Estimated by a model fitted to DFT

According to ML-HSE06, Ni on Ge's site next to interstitial Ni in alpha-quartz GeO2 (P3121) (remark: shallow levels aren't counted) has a charge-state transition level (+1/0) referenced to the VBM of 1.84 eV.
At the ML-HSE06 level, Si-site As adjacent to Si-site Fe in zircon (ZrSiO$_{4}$) (remark: shallow levels aren't counted) shows a charge-state transition level (+2/+1) referenced to the VBM of 0.76 eV.
At the ML-estimated HSE06 level, N-site C adjacent to Na in an interstitial position in gallium(III) nitride (GaN) (remark: shallow levels aren't counted) shows a charge-state transition level (+1/0) referenced to the VBM of 0.33 eV.
According to estimated HSE06, B-site Al adjacent to B-site Fe in cubic boron nitride (remark: shallow levels aren't counted) has a charge-state transition level (0/-1) referenced to the VBM of 3.9 eV.
At the ML-HSE06 level, Al-site Fe adjacent to Al-site Mo in sapphire (aluminium oxide) (remark: shallow levels aren't counted) shows a charge-state transition level (-3/-4) referenced to the VBM of 8.06 eV.
At the ML-estimated HSE06 level, Ga-site Mo adjacent to O-site S in monoclinic gallia (remark: shallow levels aren't counted) shows a charge-state transition level (+3/+2) referenced to the VBM of 1.38 eV.
According to ML-estimated HSE06, a Ga monovacancy adjacent to F in an interstitial position in gallium(III) phosphide (GaP) (remark: shallow levels aren't counted) has a charge-state transition level (-2/-3) referenced to the VBM of 1.84 eV.
According to surrogate HSE06, a C-on-Si antisite defect adjacent to Si-site Pd in 4H-silicon carbide (remark: shallow levels aren't counted) has a charge-state transition level (-1/-2) referenced to the VBM of 2.52 eV.
At the estimated HSE06 level, In-site Li adjacent to Ga-site Si in IGZO (InGaZnO$_{4}$) (#10) (an ordered alloy) (remark: shallow levels aren't counted) shows a charge-state transition level (+2/+1) referenced to the VBM of 0.06 eV.
At the ML-predicted HSE06 level, interstitial Cu next to interstitial H in alpha-quartz SiO2 (P3221) (remark: shallow levels aren't counted) shows a charge-state transition level (+3/+2) referenced to the VBM of 0.67 eV.
At the ML-HSE06 level, Y on Ga's site next to a vacancy of As in zinc-blende GaAs (F-43m) (remark: shallow levels aren't counted) shows a charge-state transition level (-1/-2) referenced to the VBM of 1.33 eV.
At the surrogate HSE06 level, Y-site As adjacent to an O monovacancy in cubic yttrium(III) oxide (remark: shallow levels aren't counted) shows a charge-state transition level (0/-1) referenced to the VBM of 3.94 eV.
At the ML-estimated HSE06 level, Ag on Hf's site next to Sn on Si's site in HfSiO4 (I41/amd) (remark: shallow levels aren't counted) shows a charge-state transition level (+1/0) referenced to the VBM of 0.25 eV.
According to ML-HSE06, W-site Nb adjacent to W-site Ti in 2H-tungsten disulphide (#194) (remark: shallow levels aren't counted) has a charge-state transition level (-1/-2) referenced to the VBM of 0.67 eV.
According to ML-predicted HSE06, Hf on Cu's site next to a vacancy of O in Cu2O (Pn-3m) (remark: shallow levels aren't counted) has a charge-state transition level (0/-1) referenced to the VBM of 1.89 eV.
According to surrogate HSE06, O-site Cl adjacent to an O-on-La antisite defect in hexagonal lanthanum(III) oxide (#164) (remark: shallow levels aren't counted) has a charge-state transition level (+2/0) referenced to the VBM of 2.44 eV.
According to ML-estimated HSE06, Si-site Mg adjacent to Si-site P in zincblende Si$_{0.5}$Ge$_{0.5}$ (an ordered alloy) (remark: shallow levels aren't counted) has a charge-state transition level (0/-1) referenced to the VBM of 0.1 eV.
At the estimated HSE06 level, interstitial Co next to interstitial Fe in diamond cubic Si (Fd-3m) (remark: shallow levels aren't counted) shows a charge-state transition level (+2/+1) referenced to the VBM of 0.27 eV.
At the ML-HSE06 level, N on O's site next to Sr on Zn's site in wurtzite ZnO (P63mc) (remark: shallow levels aren't counted) shows a charge-state transition level (0/-1) referenced to the VBM of 1.79 eV.
According to ML-estimated HSE06, Sn-site Sb adjacent to Sn-site Sr in rutile stannic oxide (#136) (remark: shallow levels aren't counted) has a charge-state transition level (+2/+1) referenced to the VBM of 0.03 eV.
At the ML-HSE06 level, Hf-site Sn adjacent to N in an interstitial position in monoclinic hafnium dioxide (remark: shallow levels aren't counted) shows a charge-state transition level (-1/-3) referenced to the VBM of 3.67 eV.
At the estimated HSE06 level, a P substitutional adjacent to O in an interstitial position in cubic diamond (carbon) (remark: shallow levels aren't counted) shows a charge-state transition level (+1/-1) referenced to the VBM of 2.57 eV.
According to estimated HSE06, Si-site K adjacent to Si-site P in beta-silicon nitride (remark: shallow levels aren't counted) has a charge-state transition level (+2/+1) referenced to the VBM of 0.33 eV.
At the surrogate HSE06 level, an I substitutional adjacent to O in an interstitial position in germanium (Ge) (remark: shallow levels aren't counted) shows a charge-state transition level (+2/+1) referenced to the VBM of 0.33 eV.